ML estimates for possibly hypothetical materials:

Si (space group P63/mmc), P on Si's site
functional: ML-r2SCAN with HSE06 band edges
remark: further charges may be stable
transition level ε(0/−1) measured from the VBM: 1.19 eV

Ag1 Ba1 Sc1 Se3 (space group P21/m), N at the Se position
functional: ML-r2SCAN+rVV10 with HSE06 band edges
remark: further charges may be stable
transition level ε(0/−1) measured from the VBM: 0.02 eV